These calculated values have been blurred a little, so none is exact

{"compound": "monoclinic HfO2", "system": "Zr-on-Hf substitution and Mg substituting for Hf side by side", "method": "approximate HSE06", "remark": "the host may rearrange around Mg_Hf–Zr_Hf(+1); a lower state of Mg_Hf–Zr_Hf(+1) may be missing", "ε(+1/0) referenced to the valence band edge [eV]": 1.16}